Surrogate-model predictions

P63/mmc WSe2(0001) on P-421m AgYTe2(100)
functional: ML-predicted r2SCAN+rVV10
interface separation energy: 0.22 J m⁻²

Fd-3m LuIr2(110) on R-3c AlF3(01-12)
functional: ML-predicted r2SCAN+rVV10
remark: this method failed a lab check: work of separation
interface separation energy: 1 J m⁻²

CsCl-type YbIn (110)/skutterudite IrSb3 (110) stack
functional: ML-predicted r2SCAN+rVV10
remark: this method failed a lab check: work of separation
interface separation energy: 1.97 J m⁻²

antiperovskite Ti3InN (100)/lorándite TlAsS2 (001) stack
functional: ML-predicted r2SCAN+rVV10
remark: this method failed a lab check: work of separation
interface separation energy: 2.94 J m⁻²

cubic CsH (100)/cubic FeSi (100) stack
functional: ML-predicted r2SCAN+rVV10
interface separation energy: 1.59 J m⁻²

P42/mbc SeO2(100) on C2/m As2Te3(100)
functional: ML-predicted r2SCAN+rVV10
interface separation energy: 0.21 J m⁻²

Al(111) on PbO(001) (litharge structure)
functional: ML-predicted r2SCAN+rVV10
remark: this method failed a lab check: a work of adhesion's change between two substrates
work of interfacial separation per unit area: 0.45 J m⁻²

cubic NaCl (100)/rhombohedral RbLaSe2 (0001) stack
functional: ML-predicted r2SCAN+rVV10
interface separation energy: 0.16 J m⁻²